Task: estimate the ML-r²SCAN+U result for orthorhombic ZnInMoO4 [Imma, orthorhombic] (evaluated at temperature T = 300 K).
Answer: isotopically pure lattice thermal conductivity 23 W/(m K)